ML estimates for known or invented materials (not simulated directly).

With ML-HSE06 + SOC, we obtain for Zn0.25Mg0.75S0.8125Se0.1875/ZnSe on GaAs(110) a predicted first layer's gap of 3.8 eV.
With ML-HSE06 + SOC, we obtain for InP/GaAs0.5Sb0.5 on GaSb(001) a predicted first layer's gap of 0.9 eV.
Calculations on the InP0.4375As0.5625/GaSb0.1875As0.8125 heterojunction grown on InP(001) with ML-HSE06 + SOC yield a predicted first layer's gap of 0.8 eV.
With ML-HSE06 + SOC, we obtain for the Sn0.96875Si0.03125/aluminum antimonide heterojunction grown on ZnTe(001) a predicted first layer's gap of 0.26 eV.
With ML-HSE06 + SOC, we obtain for the Ga0.3125Al0.6875P/aluminum phosphide heterojunction grown on GaAs(001) a predicted first layer's gap of 1.8 eV.
With ML-HSE06 + SOC, we obtain for the Al0.6875In0.3125P/GaP0.8125As0.1875 heterojunction grown on MgS(001) a predicted first layer's gap of 2.2 eV.
Calculations on the Ga0.5625Al0.4375As/Al0.9375Ga0.0625As0.0625P0.9375 heterojunction grown on GaAs(001) with ML-HSE06 + SOC yield a predicted first layer's gap of 1.9 eV.
With ML-HSE06 + SOC, we obtain for the aluminum arsenide/Hg0.0625Cd0.3125Mg0.625S heterojunction grown on GaAs(001) a predicted first layer's gap of 2.0 eV.